At the ML-DFT (r2SCAN) level, amorphous Ta0.68Sc0.32O2.18 (remark: a learned potential made the glass) shows a static k value of 19.2.
At the ML-DFT (r2SCAN) level, amorphous B40C33Ge27 (density 2.543 g/cm³) (remark: a learned potential made the glass) shows a static k value of 16.1.
At the ML-DFT (r2SCAN) level, amorphous As23Se18Sr39Te20 (remark: a learned potential made the glass) shows a static k value of 16.1.
According to ML-DFT (r2SCAN), amorphous Al0.57Sn0.23Ga0.1In0.1O1.615 (remark: a learned potential made the glass) has a static k value of 11.2.
At the ML-DFT (r2SCAN) level, amorphous Co75Na16Al9 oxide (remark: a learned potential made the glass) shows a static k value of 11.6.
According to ML-DFT (r2SCAN), amorphous AlSiYOxNy (Al:Si:Y = 50:28:22, O:N = 63:37) (remark: a learned potential made the glass) has a static k value of 11.0.
At the ML-DFT (r2SCAN) level, amorphous In39Zn30Ge17Si14 oxide (remark: a learned potential made the glass) shows a static k value of 12.0.
At the ML-DFT (r2SCAN) level, amorphous Te0.45Zr0.37Y0.18O1.91 (remark: a learned potential made the glass) shows a static k value of 18.1.
According to ML-DFT (r2SCAN), amorphous Al0.79Sn0.11Zn0.1O1.505 (remark: a learned potential made the glass) has a static k value of 9.8.
According to ML-DFT (r2SCAN), amorphous Si0.56Al0.33B0.11O1.78 (remark: a learned potential made the glass) has a static k value of 4.72.
According to ML-DFT (r2SCAN), amorphous Zn0.52In0.27Hf0.21O1.345 (remark: a learned potential made the glass) has a static k value of 15.9.
According to ML-DFT (r2SCAN), amorphous Ge70Al30 oxide (remark: a learned potential made the glass) has a static k value of 6.85.
At the ML-DFT (r2SCAN) level, amorphous Ba25Si14Se41Te20 (remark: a learned potential made the glass) shows a static k value of 13.9.
At the ML-DFT (r2SCAN) level, amorphous As29Se60Si11 (remark: a learned potential made the glass) shows a static k value of 8.7.
At the ML-DFT (r2SCAN) level, amorphous In0.51Hf0.29W0.2O1.945 (remark: a learned potential made the glass) shows a static k value of 16.7.
According to ML-DFT (r2SCAN), amorphous Ta93Al7 oxide (remark: a learned potential made the glass) has a static k value of 17.6.